| formula | space group | method | ρλ [×10⁻¹⁶ Ω m²] |
|---|---|---|---|
| tetragonal CoAl4Ge | I4/mcm, no. 140 | ML-r²SCAN | 24 |
| monoclinic Zr6NAs2 | C2/m, no. 12 | ML-r²SCAN | 22 |
| rhombohedral Ag3Ga2Cr7 | R-3m, no. 166 | ML-r²SCAN | 34 |
| tetragonal La2ZnSc | P42/m, no. 84 | ML-r²SCAN | 21 |
| orthorhombic La2Pt8Si | Amm2, no. 38 | ML-r²SCAN | 19 |
| tetragonal CoRh2Mn | I4/mmm, no. 139 | ML-r²SCAN | 10 |
| tetragonal Na2MgAlGe2 | P-4m2, no. 115 | ML-r²SCAN | 25 |
| monoclinic FeIr6Cu2 | C2/m, no. 12 | ML-r²SCAN | 15 |
| tetragonal Co4PdCr4 | I4/mmm, no. 139 | ML-r²SCAN | 14 |
| triclinic La6CoN | P-1, no. 2 | ML-r²SCAN | 35 |
| triclinic PdB3 | P-1, no. 2 | ML-r²SCAN | 25 |
| orthorhombic Sc8ZnRh2 | Immm, no. 71 | ML-r²SCAN | 30 |
| Pr3VZn12SbRh8 | P-42m | ML-r²SCAN | 30 |
| orthorhombic WCo6Al5 | Cmmm, no. 65 | ML-r²SCAN | 20 |
| Ti2Pd3Zn | Cmmm | ML-r²SCAN | 17 |
| Zn3Cu7Te7Pt12 | P-6 | ML-r²SCAN | 26 |
| tetragonal ordered CoGa0.25Al0.75 | P4/mmm, no. 123 | ML-r²SCAN | 19 |
| hexagonal LaHg2 | P6/mmm, no. 191 | ML-r²SCAN | 14 |
| HfZrAl | P63/mmc | ML-r²SCAN | 11 |
| tetragonal Lu4Y4Sr | I4/mmm, no. 139 | ML-r²SCAN | 27 |
| cubic Pd2TiGe | Pm-3m, no. 221 | ML-r²SCAN | 13 |
| MoCrNi6 | Fmmm | ML-r²SCAN | 15 |
| tetragonal La2Au4Zn3Ge | P-4m2, no. 115 | ML-r²SCAN | 17 |
| Sc3Al2Si4 | C2/m | ML-r²SCAN | 22 |
| orthorhombic Y4PS3 | Pmmm, no. 47 | ML-r²SCAN | 14 |
| tetragonal ScMgLaPd | P4mm, no. 99 | ML-r²SCAN | 17 |
| orthorhombic Nb4GaCo4Ni3 | Amm2, no. 38 | ML-r²SCAN | 26 |
| tetragonal BaY4Si5 | P4/mmm, no. 123 | ML-r²SCAN | 29 |
| monoclinic ZrPd3P2 | C2/m, no. 12 | ML-r²SCAN | 28 |
| hexagonal NbNiAu | P63/mmc, no. 194 | ML-r²SCAN | 10 |
| La2MgZnAg3Pd2 | P4/mmm | ML-r²SCAN | 15 |
| tetragonal Y2MgHfC | P4/mmm, no. 123 | ML-r²SCAN | 23 |